Machine-learning estimates, not calculations

Nb2Se9(010) (P-1) grown on MoO3(100) (Pnma) by ML-r2SCAN+rVV10 -> ideal work of separation 0.29 J m⁻²
ThNiSn(110) (F-43m) grown on PdS(110) (P42/m) by ML-r2SCAN+rVV10 -> ideal work of separation 2.63 J m⁻²
Ti3SiC2(0001) (P63/mmc) grown on Ca2Pt3O8(0001) (R-3m) by ML-r2SCAN+rVV10 (remark: this method failed a lab check: work of separation) -> ideal work of separation 7.75 J m⁻²
NiB(111) (Cmcm) grown on Nb2C(100) (Pnma) by ML-r2SCAN+rVV10 -> ideal work of separation 3.63 J m⁻²
Cmcm V2B3(111) on R-3m RbLaS2(10-14) by ML-r2SCAN+rVV10 (remark: this method failed a lab check: work of separation) -> ideal work of separation 1.03 J m⁻²
YNi2(111) (Fd-3m) grown on Ti8C5(01-12) (R-3m) by ML-r2SCAN+rVV10 -> ideal work of separation 2.71 J m⁻²
NbIr(110) (P4/mmm) grown on Na2O(111) (Fm-3m) by ML-r2SCAN+rVV10 (remark: this method failed a lab check: work of separation) -> ideal work of separation 1.37 J m⁻²
Ru5Si3(110) (Pbam) grown on NiSi(001) (Pnma) by ML-r2SCAN+rVV10 -> ideal work of separation 4.2 J m⁻²
HfB12(100) (Fm-3m) grown on Ba3SnO(110) (Pm-3m) by ML-r2SCAN+rVV10 -> ideal work of separation 1.34 J m⁻²
Fm-3m Ni(111) on P-6m2 TaN(10-10) by ML-r2SCAN+rVV10 -> ideal work of separation 2.85 J m⁻²
ZnGa2O4(110) (Fd-3m) grown on NbFeSb(110) (F-43m) by ML-r2SCAN+rVV10 -> ideal work of separation 2.28 J m⁻²
Bi4Se3(0001) (R-3m) grown on TiW(100) (Fd-3m) [bcc (100)] by ML-r2SCAN+rVV10 -> ideal work of separation 3.04 J m⁻²
CuAu(101) (P4/mmm) grown on AgCu2PS4(010) (Pmn21) by ML-r2SCAN+rVV10 (remark: this method failed a lab check: work of separation) -> ideal work of separation 1.01 J m⁻²
Ni3Si(110) (Pm-3m) grown on Rb2O(111) (Fm-3m) by ML-r2SCAN+rVV10 (remark: this method failed a lab check: work of separation) -> ideal work of separation 0.65 J m⁻²
WN(10-12) (P-6m2) grown on Ti4O5(001) (I4/m) by ML-r2SCAN+rVV10 -> ideal work of separation 3.72 J m⁻²
TiSi2(010) (Cmcm) grown on TlCl(110) (Pm-3m) by ML-r2SCAN+rVV10 (remark: this method failed a lab check: work of separation) -> ideal work of separation 1.02 J m⁻²